Machine-learning estimates for real and hypothetical materials:

Compound, Symmetry, System, Functional, Remark, Result
BaS(100) [Fm3̄m]/Ge(111) [Fd3̄m], -, -, ML-r2SCAN+rVV10 with HSE06 band edges, -, valence offset (film less substrate) -2.4 eV
triclinic Os₂RbCl₈, "P1̄, no. 2", -, ML-r2SCAN+rVV10, -, hole mass 6 m_e
rhombohedral Ba₃Ge₇B₂, "R3̄m, no. 166", -, ML-r²SCAN, -, resistivity at 300 K 64 μΩ cm
CsN₃(100) [I4/mcm] on a Cu₃TaSe₄(100) [P4̄3m] substrate, -, -, ML-r2SCAN+rVV10, this method failed a lab check, work of separation 0.6 J/m²
interface between ZrZn₂ and Ge(100), -, -, ML-r²SCAN, -, interface energy 0.2 J/m²
rhombohedral AuYO₃(0001), "R3̄c, no. 167", -, ML-r²SCAN, -, surface energy 0.9 J/m²
tetragonal Zn₂Ga₄CoCa₂, "P4̄m2, no. 115", -, ML-r²SCAN, -, resistivity at 300 K 29 μΩ cm
"junction between In₀.₅₆₂₅Ga₀.₄₃₇₅As and In₀.₂₅Al₀.₆₈₇₅Ga₀.₀₆₂₅As₀.₉₃₇₅P₀.₀₆₂₅, pseudomorphic on In₀.₁₂₅Ga₀.₈₇₅As(001)", -, -, ML-HSE06 with spin–orbit coupling, this method failed a lab check, electron barrier from the first layer into the second 0.8 eV
triclinic Cu₃Zn₃V₂O₆, "P1̄, no. 2", -, ML-r2SCAN+U, -, estimated band gap 0.0 eV
Hf, P63/mmc, dilute Ni solute, ML-r²SCAN, -, heat of solution from its element 0.7 eV
AgAlS2, Pna21, -, ML-HSE06, -, electronic permittivity 5.0
hexagonal tungsten disulfide, "P6₃/mmc, no. 194", point defect Ru_{W}, ML-r2SCAN+rVV10 with HSE06 band edges, further charges may be stable, transition level above valence band (0/-1) 0.8 eV
BaLu2O4, Pnma, (001) surface, ML-r²SCAN, -, ionization potential 4.7 eV
monoclinic PtPdSnGa₃Mg₃(111), "Pm, no. 6", -, ML-r2SCAN+rVV10, -, work function 4.1 eV
monoclinic LiNaFrF₃, "P2/c, no. 13", at 300 kelvin, ML-r²SCAN, -, isotopically pure lattice thermal conductivity 1.1 W/(m K)
trigonal SnCa₄Te₅, "P3̄m1, no. 164", point defect V_{Sn}, ML-HSE06, further charges may be stable, transition level above valence band (0/-1) 0.1 eV
monoclinic CuSi₂P₃, "Cc, no. 9", point defect Al_{Si}, ML-HSE06, further charges may be stable, transition level above valence band (0/-1) 0.0 eV
monoclinic GaSn₂BaO₄F, "P2₁/m, no. 11", "neutral point defect V_{Sn}, Sn-rich chemical potentials", ML-r²SCAN, -, defect formation energy 3.7 eV
hexagonal RhCu, "P6₃/mmc, no. 194", -, ML-r²SCAN, -, estimated band gap 0.0 eV
tetragonal Al₁₂YLa, "P4/m, no. 83", -, ML-r²SCAN, -, estimated band gap 0.0 eV
rhombohedral antimony, "R3̄m, no. 166", dilute Nb solute, ML-r2SCAN+rVV10, -, heat of solution from its element 1.6 eV
orthorhombic SiSbAsSe₇, "Amm2, no. 38", -, ML-HSE06, -, estimated band gap 1.4 eV
hexagonal PdScB₃, "P6̄m2, no. 187", "Pd vacancy (V_{Pd}) diffusion, path: the easiest", ML-r2SCAN on a learned potential's paths, -, migration barrier 1.8 eV
orthorhombic Zn₂UTi₃, "Cmmm, no. 65", -, ML-r²SCAN, -, energy of formation -0.1 eV per atom
triclinic HgZn₄Zr₃Te₅Se₉, "P1̄, no. 2", -, ML-r2SCAN+rVV10, -, static permittivity 17
Sb₁₆Ge₂₀Te₄₈S₁₆ glass, -, -, ML-r2SCAN+rVV10, a learned potential made the glass, density 5.1 g/cm³
LiTa₃O₈(010) [C2/c] with a NiSi₂(111) [Fm3̄m] overlayer, -, -, ML-r2SCAN+rVV10 with HSE06 band edges, this method failed a lab check, electron barrier 0.4 eV
monoclinic AlKH₅As₃O₁₂, "Cc, no. 9", -, ML-r²SCAN, -, bulk modulus 46 GPa
"KPrS₂(0001) [R3̄m] on a CuAlSe₂(101) [I4̄2d] substrate, coincidence cell 2", -, -, ML-r2SCAN+rVV10, this method failed a lab check, work of separation 0.2 J/m²
interface between V₃Sn and GaP(110), -, -, ML-r2SCAN with HSE06 band edges, this method failed a lab check, electron barrier 1.2 eV
amorphous Ga0.6La0.4O1.5 on Ge7Sn, -, -, ML-r2SCAN with hybrid band edges, a learned potential made the glass; this method failed a lab check, electron barrier 2.2 eV
MgBa/a-HfO₂, -, -, ML-r²SCAN, a learned potential made the glass; this method failed a lab check, effective work function 3.2 eV